Learned estimates of DFT results for known or invented materials:

We ran ML-HSE06 on monoclinic KCuO2 (#12) and found that its enthalpy of formation is -1.0 eV/atom.
When B on As's site in ScAsS3 (Pnma) is calculated with ML-DD-RSH-CAM (remark: further charges may be stable), the acceptor level (0/-1) above E_v is 1.5 eV.
We ran ML-r²SCAN on monoclinic Cs3GaS3 (#13) and found that its high-frequency dielectric constant ε_∞ (r2SCAN) is 3.5.
When tetragonal La3Ni(101) (#139) is calculated with ML-r²SCAN, the work function φ is 2.7 eV.